Ca3ZnGe8Ir8 (R3, rhombohedral)
functional: ML-DFT-r2SCAN
resistivity times mean free path along best axis: 35.2 ×10⁻¹⁶ Ω m²

junction between In0.9375Ga0.0625As0.3125P0.6875 and Hg0.125Mg0.875S0.625Te0.375, strained to InP (001)
functional: ML-HSE06 + spin-orbit coupling
estimated second layer's gap: 2.15 eV

Sc3Ni2IrSn3 (P-62m, hexagonal)
functional: ML-DFT-r2SCAN
elastic constant (C13): 98 GPa

Sr4Pt4Si (P42/n, tetragonal)
functional: ML-DFT-r2SCAN
least unscreened plasma energy over polarisations: 2.03 eV

Th3ReB7 (Cc, monoclinic)
functional: ML-DFT-r2SCAN
reflectance (633 nm): 48.6 %

K2CdThTe4 (P2/m, monoclinic)
functional: ML-r2SCAN+rVV10
volume: 36.1 Å³/atom

Sr5Ag3O12H (P21)
functional: ML-r2SCAN+U shifted to the HSE06 gap
direct absorption at 589 nm: 0.0 per μm

Li3As (P63/mmc, hexagonal)
functional: ML-SCAN
magnetic moment: 0.000 μB/atom

Sm4Mg3Co2 (P2/m, monoclinic)
functional: ML-DFT-r2SCAN
transverse sound speed: 1.92 km/s

Ir2PdSn (I-4m2)
functional: ML-DFT-r2SCAN
plasmonic quality −ε1/ε2 at 633 nm: 0.10

Ba2Pd3Ga4S (P-4m2, tetragonal)
functional: ML-DFT-r2SCAN
wavelength (dip in reflectance): 430 nm

La2YSn (P4/mmm, tetragonal)
functional: ML-DFT-r2SCAN
bulk over shear modulus: 1.69